{"compound": "Ba₅Ta₂O₉(O₂)", "space_group": "C2/c, monoclinic", "system": "(2 0 1̄) facet", "method": "ML-r2SCAN", "ionization energy [eV]": 3.45}
{"compound": "Na2CrO4", "space_group": "P-1", "system": "(10-1) surface", "method": "ML-r2SCAN+rVV10", "ionization energy [eV]": 6.75}
{"compound": "KTlO₂", "space_group": "Cc, monoclinic", "system": "(0 1 0) facet", "method": "ML-r2SCAN", "ionization energy [eV]": 4.34}
{"compound": "B₂O₃", "space_group": "P4̄, tetragonal", "system": "(1 0 0) facet", "method": "ML-r2SCAN+rVV10", "ionization energy [eV]": 8.92}
{"compound": "CdSbF5", "space_group": "C2/c", "system": "(010) surface", "method": "ML-r2SCAN", "ionization energy [eV]": 7.70}
{"compound": "NaY₂AsO₆", "space_group": "P2₁/c, monoclinic", "system": "(1 1 1̄) facet", "method": "ML-r2SCAN", "ionization energy [eV]": 5.66}
{"compound": "Ag₃AuS₂", "space_group": "I4₁32, cubic", "system": "(1 0 0) facet", "method": "ML-r2SCAN", "ionization energy [eV]": 5.28}
{"compound": "Rb₂SrPu₃O₁₂", "space_group": "P1̄, triclinic", "system": "(1 1 1) facet", "method": "ML-r2SCAN", "ionization energy [eV]": 5.49}
{"compound": "Zn₃GaAlSe₆", "space_group": "R3, rhombohedral", "system": "(101̄1) facet", "method": "ML-r2SCAN", "ionization energy [eV]": 5.94}
{"compound": "NaGeAs", "space_group": "P63mc", "system": "(10-10) surface", "method": "ML-r2SCAN+rVV10", "ionization energy [eV]": 3.45}
{"compound": "Ti₂GeO₆", "space_group": "Cmc2₁, orthorhombic", "system": "(1 3 0) facet", "method": "ML-r2SCAN", "ionization energy [eV]": 7.54}
{"compound": "La₂AgPdO₆", "space_group": "P1̄, triclinic", "system": "(1 1 1) facet", "method": "ML-r2SCAN", "ionization energy [eV]": 5.46}